Surrogate-model predictions for real and hypothetical materials.

With ML-DFT (r2SCAN), we obtain for ScCo₃Zr₂ (P6/mmm, no. 191) a bare plasma frequency ωpl of 3.04 eV.
With ML-r2SCAN+rVV10, we obtain for a-Se₀.₄₅As₀.₂₆Te₀.₁₈Ge₀.₁₁ (remark: a learned potential made the glass) a mass density of 4.61 g/cm^3.
Calculations on Sr₇AlSb₂P₅ (Ima2, no. 46) with ML-r2SCAN+rVV10 yield a valence-band hole effective mass of 0.97 m0.
With ML-r2SCAN+U, we obtain for Cu₂CoTaO₆ (Fm3̄m, no. 225) a static k value of 35.9.